Surrogate-model predictions

1. o-HfO2 in Pca21, Sr_Hf-Cu_i pair: surrogate HSE06 binding energy (positive if they attract) (between neutral defects) 6.12 eV
2. 3C-SiC, substitutional Cl on the C sublattice paired with a Cl interstitial: estimated HSE06 complex binding energy, Cl_C(+3) + Cl_i(+1) → Cl_C–Cl_i(+4) -1.25 eV